Properties predicted by machine learning for materials that may not exist.

Within ML-r2SCAN with HSE06 band edges, GdSi on O-terminated diamond(001) (remark: this method failed a lab check; 4f levels left out) is found to have a Φ_Bn of 3.1 eV.
Within ML-r2SCAN+rVV10 with HSE06 band edges, a fcc Ag(110) contact to β-Mg2V2O7(001) (remark: this method failed a lab check) is found to have a Φ_Bn of 0.4 eV.
Within an ML model of a dielectric-dependent hybrid + SOC, the K0.5Na0.5Ta0.5Nb0.5O3/Ba0.5Pb0.5SnO3 interface, pseudomorphic on GdInO3(001) (remark: this method failed a lab check) is found to have a VBO (K0.5Na0.5Ta0.5Nb0.5O3 − Ba0.5Pb0.5SnO3) of 0.0 eV.
Within ML-HSE06 on a learned potential's paths, Si vacancy (V_Si) diffusion in Be2O4Si [I-42m] (ion charge: 3, path: the easiest) is found to have an activation energy for migration of 2.5 eV.
Within ML-r2SCAN, GaLaO [Cmcm] is found to have a predicted band-gap energy of 0.0 eV.
Within ML-r2SCAN+U, BaCrAsO6 [P312] (at 300 K) is found to have a phonon thermal conductivity of the isotopically pure crystal of 5 W/m·K.
Within ML-r2SCAN, HgK3Sb7 [Cm] is found to have a conduction-band effective mass of 0.3 m_e.
NOSb [P21/c] was studied in ML-r2SCAN+rVV10, where its incompressibility equals 21 GPa.
CaSiZr(10-12) [P63/mmc] was studied in ML-r2SCAN, where its surface formation energy equals 1.0 J/m^2.
Within ML-HSE06 + SOC, the CdS0.0625Se0.3125Te0.625/CdS0.1875Se0.3125Te0.5 interface, pseudomorphic on MgTe(001) (remark: this method failed a lab check) is found to have a CBO (CdS0.1875Se0.3125Te0.5 − CdS0.0625Se0.3125Te0.625) of -0.1 eV.
Cd4SnGe3Sb6P2 [P-1] was studied in ML-r2SCAN, where its predicted band-gap energy equals 0.1 eV.
a cubic TaC(100) contact to rhombohedral KTbS2(10-14) was studied in ML-r2SCAN+rVV10 with HSE06 band edges (remark: this method failed a lab check; 4f levels left out), where its Φ_Bn equals 0.8 eV.